Properties predicted by machine learning for materials that may not exist (not simulated directly)

- In0.6875Al0.3125As0.9375Sb0.0625/Hg0.3125Mg0.6875S0.5Te0.5 on GaSb(001): ML-HSE06 + SOC (remark: this method failed a lab check) CBO (Hg0.3125Mg0.6875S0.5Te0.5 − In0.6875Al0.3125As0.9375Sb0.0625) 0.40 eV
- amorphous Nd2Sr2O5 on a GaN substrate: ML-r2SCAN with hybrid band edges (remark: a learned potential made the glass; this method failed a lab check; 4f levels left out) conduction-band offset ΔEc (Nd2Sr2O5 minus GaN) 1.23 eV